Surrogate-model predictions

Within ML-estimated r²SCAN+rVV10, the Ti8C5 (01-12)/Na (100) interface is found to have a W_sep of 0.85 J m-2.
Within ML-estimated r²SCAN+rVV10, the interface between Ni (111) and zircon-structured YPO4 (100) (remark: this method failed a lab check: a work of adhesion's change between two substrates) is found to have a W_sep of 0.9 J m-2.